Surrogate-model predictions

[ML-predicted r2SCAN+rVV10] orthorhombic Zr3AlN(021) deposited on tetragonal AgGaSe2(101) (remark: this method failed a lab check: work of separation): work of separation = 2.32 J/m²
[ML-predicted r2SCAN+rVV10] rhombohedral Bi4Se3(0001) deposited on chalcopyrite AgAlTe2(101) (remark: this method failed a lab check: work of separation): work of separation = 0.32 J/m²
[ML-predicted r2SCAN+rVV10] Pm-3m TiTc(100) on P63/mmc C(0001): work of separation = 1.66 J/m²
[ML-predicted r2SCAN+rVV10] hexagonal BeO(10-10) deposited on hexagonal LaBr3(11-20): work of separation = 0.22 J/m²
[ML-predicted r2SCAN+rVV10] tetragonal TaAs(001) deposited on B3 BeTe(100) (remark: this method failed a lab check: work of separation): work of separation = 0.77 J/m²
[ML-predicted r2SCAN+rVV10] F-43m GaP(110) on Pnma GdGaO3(100): work of separation = 1.59 J/m²
[ML-predicted r2SCAN+rVV10] I41/amd YSi2(103) on P-6m2 ZrTe(11-20): work of separation = 1.58 J/m²
[ML-predicted r2SCAN+rVV10] tetragonal Hf3Si2(111) deposited on rhombohedral KLuS2(10-11) (remark: this method failed a lab check: work of separation): work of separation = 1.08 J/m²
[ML-predicted r2SCAN+rVV10] TaN(10-11) (P-62m) deposited on cubic Si(110) (remark: this method failed a lab check: work of separation): work of separation = 2.77 J/m²
[ML-predicted r2SCAN+rVV10] tetragonal PrSF(001) deposited on cubic TiNiSn(100): work of separation = 1.88 J/m²
[ML-predicted r2SCAN+rVV10] tetragonal SrGa4(112) deposited on cubic PtSn2(110): work of separation = 1.28 J/m²
[ML-predicted r2SCAN+rVV10] P4/mmm PdHg(101) on Pm-3m Ti3AlC(111): work of separation = 3.19 J/m²